Estimates, from a fitted model

# ML-estimated maximum zone-centre phonon frequency [cm⁻¹]; ML-estimated melting temperature [K]; ML-estimated formation enthalpy [eV/atom]; ML-estimated Debye temperature [kelvin]
Na2V3FeSeO12, 960 1080 -2.06 400
TiSn2, 239 1323 -0.34 310
Cs4PbI0.8Br5.2 (R-3c, no. 167), 131 857 -1.73 100
Sr3Li2Nb2O9, 824 1818 -3.04 430
LiCdAs (F-43m, no. 216), 257 1212 -0.55 300
La3S(ClO2)3, 1014 1541 -3.05 320
Ba3B8P6O6, 1370 1460 -1.70 400
MnCuI4O12, 877 767 -0.62 250
Fm-3m Ho0.56Lu0.44, 133 1638 -0.09 180
Ca11Ti2N10, 720 1770 -1.25 470
SrO3H4, 3937 804 -1.67 390
Co2GeS4, 418 1258 -0.52 370
K1.99Na0.01O2, 772 923 -1.29 300
Ba2CaO9Si3, 1079 1755 -3.38 440
Zr0.97Sc0.03C0.87 (Fm-3m, no. 225), 541 3495 -1.07 690
Li0.1K0.9VO3 (R3c, no. 161), 1007 807 -2.43 300